Estimates from a network trained on simulations (not first-principles results):

With ML-DFT (r2SCAN), we obtain for Ni2Sn (space group Pmmn, orthorhombic) an ω_p of 4.5 eV.